Properties predicted by machine learning for real and hypothetical materials (not first-principles results).

We ran ML-r2SCAN meta-GGA on the (11-20) face of MoPoTe (P63mc) and found that its ionization energy is 4.7 eV.
We ran ML-r2SCAN+rVV10 on the (001) face of RbNa2PS4 (P-421c) and found that its ionization energy is 4.8 eV.
We ran ML-r2SCAN meta-GGA on the (010) face of BeInAlSiN4 (Pc) and found that its ionization energy is 5.4 eV.
We ran ML-r2SCAN+rVV10 on the (20-1) face of BeIn2Ga3TeP5 (C2/m) and found that its ionization energy is 5.4 eV.
We ran ML-r2SCAN+rVV10 on the (1-20) surface of C38H28N2O8 (P-1) and found that its ionization energy is 5.5 eV.
We ran ML-r2SCAN+U+rVV10 on the (2-12) surface of Mn5VO8 (P-1) and found that its ionization energy is 4.8 eV.
We ran ML-r2SCAN+rVV10 on the (131) surface of Nd2Te3 (Fddd) (remark: 4f levels left out) and found that its ionization energy is 5.2 eV.
When the (010) face of CsPbS3 (P-1) is calculated with ML-r2SCAN+rVV10, the ionization energy is 4.2 eV.